Estimated by a model fitted to DFT

Calculations on Au(001) on TaN-ended Ta2N(11−21) (ε-Fe2N structure) with ML-estimated r2SCAN+rVV10 (remark: this method has passed no lab check, and failed one on pairs that react) yield a work of separation (WoS) of 3.5 J/m². With ML-estimated r2SCAN+rVV10, we obtain for Fm-3m Cu(111) on R-3m B13C2(01-12) a work of interfacial separation of 3.47 J/m². Calculations on BiTi8O7(010)/Sc5Ge3(10-10) with ML-estimated r2SCAN+rVV10 yield a work of interfacial separation of 2.36 J/m². Calculations on LaPt2(111)/Al(100) with ML-estimated r2SCAN+rVV10 yield a work of interfacial separation of 2.83 J/m². Calculations on Cu2CdGeTe4(001)/LaOBr(001) with ML-estimated r2SCAN+rVV10 yield a work of interfacial separation of 0.34 J/m². With ML-estimated r2SCAN+rVV10, we obtain for HoMg(100)/Fe2B(001) a work of interfacial separation of 3.98 J/m². With ML-estimated r2SCAN+rVV10, we obtain for TbMg(100)/Sr2Sn(001) (remark: this method failed a lab check: work of separation) a work of interfacial separation of 1.29 J/m². With ML-estimated r2SCAN+rVV10, we obtain for K(100)/Ti3AlN(110) a work of interfacial separation of 0.75 J/m². Calculations on Cu(100)/Mo3Te4(10-11) with ML-estimated r2SCAN+rVV10 yield a work of interfacial separation of 1.57 J/m². Calculations on P4mm BaTiO3(100) on Fm-3m CeO2(110) with ML-estimated r2SCAN+rVV10 yield a work of interfacial separation of 1.83 J/m². Calculations on TiO2(101) [I41/amd]/ZrS3(001) with ML-estimated r2SCAN+rVV10 yield a work of interfacial separation of 0.26 J/m². Calculations on YbIn(100)/FeNi(101) with ML-estimated r2SCAN+rVV10 yield a work of interfacial separation of 2.63 J/m². With ML-estimated r2SCAN+rVV10, we obtain for Al3Sc(111) on HfSi2(101) (C49 structure) (remark: this method has passed no lab check, and failed one on pairs that react) a work of separation (WoS) of 2.29 J/m². Calculations on I41/amd MoB(001) on Pm-3m FeNi3(100) with ML-estimated r2SCAN+rVV10 yield a work of interfacial separation of 5.29 J/m². With ML-estimated r2SCAN+rVV10, we obtain for MgO(100)/RuP2(101) a work of interfacial separation of 0.78 J/m². With ML-estimated r2SCAN+rVV10, we obtain for ThSe(100)/t-ZrO2(001) (remark: this method failed a lab check: work of separation) a work of interfacial separation of 1.06 J/m². Calculations on BaPd(010)/CsBr(110) with ML-estimated r2SCAN+rVV10 (remark: this method failed a lab check: work of separation) yield a work of interfacial separation of 0.35 J/m². Calculations on CaTi2O4(001)/RbCl(100) with ML-estimated r2SCAN+rVV10 (remark: this method failed a lab check: work of separation) yield a work of interfacial separation of 0.83 J/m². With ML-estimated r2SCAN+rVV10, we obtain for NaNO3(0001)/AlF3(10-11) a work of interfacial separation of 0.96 J/m². Calculations on HfIr3(100)/ZrCoBi(100) with ML-estimated r2SCAN+rVV10 (remark: this method failed a lab check: work of separation) yield a work of interfacial separation of 4.03 J/m². Calculations on P4/nmm ZrS(001) on Fm-3m ThN(100) with ML-estimated r2SCAN+rVV10 yield a work of interfacial separation of 1.72 J/m². With ML-estimated r2SCAN+rVV10, we obtain for CuAu(001)/Na2PtO2(011) (remark: this method failed a lab check: work of separation) a work of interfacial separation of 0.75 J/m². With ML-estimated r2SCAN+rVV10, we obtain for CaHCl(001)/TiNiSn(100) a work of interfacial separation of 0.36 J/m². Calculations on NaAlF4(010)/YAlO3(100) with ML-estimated r2SCAN+rVV10 yield a work of interfacial separation of 0.86 J/m².